Machine-learned estimates follow: all values approximate what the named method would give, and none is a calculation or measurement. Some random noise has been added.

The surrogate HSE06 value of the binding energy (separated minus paired, all defects neutral) for In at a site normally held by B in the first coordination shell of a single Ag interstitial in BN (P63/mmc) is 2.19 eV.
Surrogate HSE06 predicts the defect binding energy (pair and separate parts all uncharged, positive means bound) for a pair of adjacent defects in germanium comprising C at an interstitial site and Ag substituting for Ge to be about 1.50 eV.
For P occupying one Ge site immediately neighbouring Br substituting for Ge in SiGe, ordered as zinc blende (the real alloy is random), the neutral-state binding energy expected from surrogate HSE06 is 0.8 eV.
Our surrogate r2SCAN estimate of the relaxed separation work for the Pd(111)/MoO2(100) (tugarinovite structure) interface with an amount of Cl equivalent to 0.46 ML (remark: not checked against measurements) is 0.5 J/m².
With the surrogate r2SCAN functional, the segregation energy per dopant atom for an interstitial Na atom where Ti5Sn3 meets Si(111) (remark: an idealized interface) works out to about -0.6 eV.
For Pd5B2 on Si(111) with one Se atom in place of a host Si atom at the interface (remark: an idealized interface), the surrogate r2SCAN segregation energy (negative when the best interface site is more stable than a site inside the semiconductor) is -1.7 eV.
We report the surrogate r2SCAN work of adhesion (energy per area to part the interface into relaxed surfaces, leaving the impurity where the energy is lower) for an interface holding Cr impurities at 4.1e14 cm⁻² between Mo(110) and ζ-Fe2N-type W2C(111) (remark: not checked against measurements) as about 4.43 J/m².
Our surrogate HSE06 estimate of the binding energy (neutral pair relative to its separate neutral parts, positive if bound) for the Mo_Ge substitutional defect and the Ti-on-Ge substitution on neighbouring sites in germanium is 0.73 eV.
In this work, the pairwise binding energy for the nearest-neighbour configuration of substitutional S on the Se site and W on the Zn sublattice in ZnSe (F-43m) (remark: all defects neutral) at the surrogate HSE06 level is 0.5 eV.
Surrogate HSE06 predicts the complex binding energy (sum of the two neutral formation energies minus that of the neutral pair) for N on the S sublattice in the first coordination shell of a single Y atom replacing Mo in bulk 2H-MoS2 to be 0.75 eV.
The relaxed adhesion energy (work per area to split the interface, minimized over which surface keeps the impurity) that surrogate r2SCAN assigns to Tl(0001) on O-ended PtCoO2(0001) (delafossite structure) with Zr at a dose of 9.0e14 cm^-2 trapped beneath the film (remark: not checked against measurements) is 0.31 J/m2.
The relaxed separation energy per unit area for Zr(0001) in contact with Ti-ended TiB2(0001) (aluminium diboride structure) across an interface containing 4.9 atoms of N per square nanometre (remark: not checked against measurements), according to surrogate r2SCAN, is about 4.31 J/m².
Within the surrogate r2SCAN+rVV10 approximation, the relaxed work of separation for a film of TiN(001) on FeB-type TiB(210) with S impurities at 1.0e15 cm⁻² at the interface (remark: this method has passed no lab check, and failed one on pairs that react) takes the value 1.0 J/m².
For the interface segregation energy (referenced to the dopant inside the semiconductor, negative if the best interface site attracts it) for the O interstitial at the amorphous HfSiO4/Si(001) interface (remark: an idealized interface; a learned potential made the glass), the surrogate r2SCAN value is about -1.2 eV.
Checked the surrogate HSE06 defect-defect binding energy for the nearest-neighbour configuration of one Au atom in place of a host Hf atom and one F atom in place of a host O atom in HfO2 (P21/c) (remark: all defects neutral) and got 4.99 eV.
We consider an interface holding 9.2 atoms/nm² of O between Ta(110) and Mn5Si3-type Ti5Si3(10-10) (remark: this method has passed no lab check, and failed one on pairs that react), for which the surrogate r2SCAN+rVV10 work of separation is 2.8 J/m2.
